Machine-learning estimates, not calculations

Crystal; Symmetry; System; Theory; Remark; Result
HfO2; Pca21; Fe on the Hf site next to N in place of one O atom; surrogate HSE06; shallow levels aren't counted; thermodynamic +2/+1 level above the valence band 1.9 eV
HfZrO4; Pc; Be at an interstitial site and a single N atom replacing O on neighbouring sites, an ordered alloy; ML-estimated HSE06; shallow levels aren't counted; position of the +7/+5 level above the VBM 1.03 eV